ML-r2SCAN gives CaAl4Te7 in Pmn21 a max. thickness-shear k² of 0.9 %.
ML-r2SCAN gives cubic intermetallic IrZn2 in Fm-3m, cubic a Debye temperature from the mean phonon frequency of 268 K.
ML-r2SCAN gives monoclinic Al1 B6 Ce1 P2 Zr4 in Pm, monoclinic an opaque-surface solar absorptance α_sol of 47.1 %.
ML-r2SCAN+rVV10 predicts that P4/mmm TiAl(001) on P63/mmc MoSe2(0001) has an interface dipole (ID) of 0.06 eV.